NiGa₂O₄ (nickel gallate) (P4₁22) was studied in ML-DFT (r2SCAN), where its vibrational frequency with the highest IR intensity equals 430 1/cm.